FrCsFe2Br8 (P-1) by ML-r2SCAN+U+rVV10 shifted to the HSE06 gap -> optical absorption edge at 1 μm⁻¹ (direct transitions only) 3.1 eV